melt-quenched amorphous Ag–As–S (69 at.% Ag, 4 at.% As and 27 at.% S); ML-DFT-r2SCAN (remark: a learned potential made the glass); dielectric constant κ (static): 19.9
melt-quenched amorphous Ge–Si–Te–Se (20 at.% Ge, 18 at.% Si, 36 at.% Te and 26 at.% Se); ML-DFT-r2SCAN (remark: a learned potential made the glass); dielectric constant κ (static): 12.4
melt-quenched amorphous niobium titanium oxide (Ti/(Nb+Ti) = 0.07); ML-DFT-r2SCAN (remark: a learned potential made the glass); dielectric constant κ (static): 25.0
amorphous Sn60In22Zr18 oxide; ML-DFT-r2SCAN (remark: a learned potential made the glass); dielectric constant κ (static): 16.1
melt-quenched amorphous Zn-In-Ga-O (cation ratio Zn:In:Ga = 59:26:15); ML-DFT-r2SCAN (remark: a learned potential made the glass); dielectric constant κ (static): 13.5
melt-quenched amorphous Ge–As–Se–S (5 at.% Ge, 15 at.% As, 63 at.% Se and 17 at.% S); ML-DFT-r2SCAN (remark: a learned potential made the glass); dielectric constant κ (static): 8.3
melt-quenched amorphous gallium magnesium niobium oxide (Mg/(Ga+Mg+Nb) = 0.21, Nb/(Ga+Mg+Nb) = 0.09); ML-DFT-r2SCAN (remark: a learned potential made the glass); dielectric constant κ (static): 12.1
melt-quenched amorphous Zn-Sn-In-O (cation ratio Zn:Sn:In = 45:45:10); ML-DFT-r2SCAN (remark: a learned potential made the glass); dielectric constant κ (static): 14.8
amorphous Hf34Y34Zr32 oxide; ML-DFT-r2SCAN (remark: a learned potential made the glass); dielectric constant κ (static): 20.9
melt-quenched amorphous SiAlON (34.6 at.% Si, 2.6 at.% Al, 42.1 at.% O and 20.7 at.% N); ML-DFT-r2SCAN (remark: a learned potential made the glass); dielectric constant κ (static): 5.52
melt-quenched amorphous germanium gallium aluminum oxide (Ga/(Ge+Ga+Al) = 0.39, Al/(Ge+Ga+Al) = 0.09); ML-DFT-r2SCAN (remark: a learned potential made the glass); dielectric constant κ (static): 8.7
melt-quenched amorphous SiGeON (32 at.% Si, 2 at.% Ge, 62 at.% O and 4 at.% N); ML-DFT-r2SCAN (remark: a learned potential made the glass); dielectric constant κ (static): 4.10